Machine-learning estimates, not calculations

Within surrogate HSE06, the Y-P pair (Y_In–P_In) in bixbyite indium oxide (Ia-3, #206) is found to have an Eb for P_In^{0} + Y_In^{0} ⇌ (P_In–Y_In)^{0} (> 0 is attractive) of 0.32 eV.

Within surrogate HSE06, Se on O's site next to interstitial Hf in HfZrO4 (Pc) (an ordered alloy) is found to have an Eb for Se_O^{0} + Hf_i^{2+} ⇌ (Se_O–Hf_i)^{2+} (> 0 is attractive) of 0.57 eV.